Estimates, from a fitted model

# ML-estimated band gap [eV]; ML-estimated coefficient of linear thermal expansion [10⁻⁶/K]; ML-estimated thermal conductivity k [W/mK]; ML-estimated temperature of fusion [kelvin]; ML-estimated bulk modulus B [GPa]
V1.88Tb0.12O5 = 2.05, 12.8, 2.8, 1049, 69
CsDyMgSe3 = 2.81, 19.6, 1.0, 1546, 26.4
K0.08Rb0.92SrBr3 = 6.19, 35.0, 0.77, 951, 16.8
Pnma Gd1.99Er0.01S3 = 2.55, 12.7, 1.6, 1976, 84
GdNaSr2O4 = 5.12, 13.5, 2.8, 2159, 91
AlAgI4 = 3.99, 22.8, 0.39, 581, 12.5
P-3 K2Sn0.7Ge0.3As2S6 = 1.94, 26.6, 0.9, 775, 20.7
Tl3Sb0.4As0.6S4 = 1.80, 23.4, 0.38, 696, 22.0